Estimates from a network trained on simulations for known or invented materials (not simulated directly).

Formula  Space group  Functional  Remark  Result
amorphous Ca23Ga13S57Se7  -  ML-r2SCAN+D3  a learned potential made the glass  formation energy per atom -1.11 eV/atom
triclinic RbBe₂MoS₈  #2  ML-r2SCAN+U  -  hole eff. mass 3.9 m₀